Predictions of a model fitted to DFT for materials that may not exist.

ML-r2SCAN+rVV10 with HSE06 band edges run on cubic strontium titanate (100)/tetragonal Sr3Ti2O7(001) heterostructure, fit 2 finished: valence band discontinuity ΔEv (positive if higher in SrTiO3) = 0.2 eV
ML-r²SCAN run on InGaP2(001) with a HfNi2Ga overlayer finished: interface energy = 0.3 J/m²